Q: What does ML-r2SCAN give for a Zr2Ag/In2AsP(110) stack?
A: The specific interfacial energy is -1.3 J/m².

Q: What does ML-r2SCAN give for a La4Rh3/zinc oxide (000-1) stack?
A: The specific interfacial energy is -3.9 J/m².

Task: estimate the ML-r2SCAN result for V3Sb on GaAs(001).
Answer: specific interfacial energy 0.9 J/m²

Q: What does ML-r2SCAN give for a V2Ga5/AlGaN2(0001) stack?
A: The specific interfacial energy is 1.4 J/m².

Task: estimate the ML-r2SCAN result for ErPt3 on BeTe(001).
Answer: specific interfacial energy 0.4 J/m²

Q: What does ML-r2SCAN give for NiBi2 on AlSb(001)?
A: The specific interfacial energy is 0.5 J/m².

Task: estimate the ML-r2SCAN result for Mg on InAlAs2(110).
Answer: specific interfacial energy -0.3 J/m²

Q: What does ML-r2SCAN give for a ScCu2Ga/4H-SiC(0001) stack?
A: The specific interfacial energy is 1.2 J/m².